Estimates, from a fitted model

Columns: ML-estimated high-frequency dielectric constant; ML-estimated compression modulus [GPa]
Ti0.8V1.2O3 7.9 180
Sr0.09Ba2.91MgP2O9 3.06 90
tetragonal BiGa2Se4 (P4/nnc, #126) 8.9 26
Zn0.1Cd0.9As2 11.1 46
Br2Pt 5.9 19
Ge2N3PS2 4.79 47
AsHgOPr 11.4 75
Ca2V3HO9 4.07 90
CePS4 5.0 43
Fe4NiP12 19.6 160
CsF3Mg 2.07 44
Tl2MgSnS2.59Se1.41 7.2 28
Mn0.9Fe0.1O 4.80 140
Ga0.57In0.43P 9.2 79
Ga0.25Al1.75FeS4 6.1 63
Rb5Sm6Co3F29 2.16 50
Cl6PbTl4 4.71 21
orthorhombic CoCsGdSe3 (Cmcm, #63) 5.6 26
Cu2ZnGeS0.5Se3.5 8.6 69
YSc2GaO6 3.93 170
Ni0.41LaFe0.59O3 5.7 150
CeFe4N12 10.8 110
AuS0.8O0.2 10.0 40
Zn0.65SFe0.35 (P63mc) 6.1 67